Predictions of a model fitted to DFT

We ran ML-r2SCAN on Cr12Nb (space group Im-3, no. 204) and found that its electrical resistivity at 300 K is 58 micro-ohm cm.
We ran ML-r2SCAN on Ba3CdS4(101) (space group I-42m, no. 121) and found that its VBM depth below vacuum is 4.43 eV.
We ran ML-r2SCAN on GaOs(110) (space group Pm-3m, no. 221) and found that its electron work function is 4.94 eV.
When ordered Zn0.25Cd0.75Se (space group I-42m, no. 121) (temperature: 300) is calculated with ML-r2SCAN, the lattice contribution to the thermal conductivity at 300 K (directional average, single isotope per element, r2SCAN + BTE) is 5.4 W/m·K.
When hexagonal CuI(10-10) deposited on cubic K2S(111) is calculated with ML-r2SCAN+rVV10 (remark: this method failed a lab check), the separation work is 0.33 J/m².
When PdKRbTeO5(201) (space group Pmmn, no. 59) (from the bulk band edges) is calculated with ML-r2SCAN, the VBM depth below vacuum is 4.76 eV.
When a neutral O vacancy in SnTeO4 (space group I41md, no. 109) (in the oxygen-rich limit) is calculated with ML-r2SCAN, the formation energy E_f is 2.84 eV.
We ran ML-r2SCAN on CuCsGeTe3(011) (space group Fddd, no. 70) and found that its VBM depth below vacuum is 4.05 eV.
We ran ML-r2SCAN on amorphous SiO2/HfO2 with a mixed-oxide dipole layer (75% Ba, 25% Sr) (remark: a learned potential made the glass; this method failed a lab check; the HfO2 is largely crystalline) and found that its V_t shift is -1.325 V.
We ran ML-r2SCAN+U on TiCr4La4BaO15 (space group C2/c, no. 15) and found that its shear modulus is 103 GPa.
When Li2BeSnTe4 (space group I-42m) is calculated with ML-r2SCAN, the static relative permittivity is 9.6.
We ran ML-r2SCAN on MgSe(100) (space group P42/mnm, no. 136) and found that its VBM depth below vacuum is 6.48 eV.
We ran ML-HSE06 on a learned potential's paths on vacancy-mediated O self-diffusion in CdMn4Mg6GeO16 (space group Cc, no. 9) (ion charge: -2, path: the easiest) and found that its E_mig is 0.95 eV.
We ran ML-r2SCAN on a dilute La solute in Ag (space group Fm-3m, no. 225) and found that its enthalpy of dissolution of the solute from its elemental form is 0.04 eV.
When CsHf2OTe2 (space group F-43m) is calculated with ML-r2SCAN, the electrical resistivity at 300 K is 110 micro-ohm cm.
We ran ML-DD-RSH-CAM on Nb replacing Hf in HfBaF6 (space group Cmme, no. 67) (remark: further charges may be stable) and found that its acceptor ionization energy (-1/0) is 9.11 eV.
We ran ML-r2SCAN on the interface between PtSi and diamond(111) and found that its interface energy E_int is 3.20 J/m².
When Mn and Y on each other's sites in Mn2Y2Ge7 (space group Fd-3m, no. 227) (charge: 0) is calculated with ML-r2SCAN+U, the E_f (close antisite pair) is 1.53 eV.
We ran ML-HSE06 on ordered Rb2K0.5Na0.5Bi (space group P-6m2, no. 187) and found that its estimated energy gap is 0.26 eV.
When BaZn9Al2 (space group I41/amd) is calculated with ML-r2SCAN, the shear modulus is 42.3 GPa.
When TmAgSe2 (space group P212121) is calculated with ML-r2SCAN, the static relative permittivity is 16.9.
When Ga3Cr4ZnF12 (space group Pmc21, no. 26) is calculated with ML-r2SCAN+U, the average electron effective mass is 2.08 m_0.
We ran ML-r2SCAN on Ti2RhPt6 (space group C2/m) and found that its plasma energy is 3.36 eV.
When the a-ZrO2/WRu interface is calculated with ML-r2SCAN (remark: a learned potential made the glass; this method failed a lab check), the effective work function is 4.21 eV.